# Approximate values from a learned model for real and hypothetical materials

We ran ML-r²SCAN+rVV10 on rutile-type RuO2 (110) covered by Ni (111) and found that its equilibrium interface separation deq is 1.29 Å.
We ran ML-r²SCAN+rVV10 on Zn(0001) on Ta3N5(110) (pseudobrookite structure) and found that its equilibrium interface separation deq is 2.15 Å.
We ran ML-r²SCAN+rVV10 on lithium niobate-type LiNbO3 (11−20) covered by Co (0001) and found that its equilibrium interface separation deq is 1.44 Å.
When Na(110) on LiF(110) (rock salt structure) is calculated with ML-r²SCAN+rVV10, the equilibrium interface separation deq is 2.40 Å.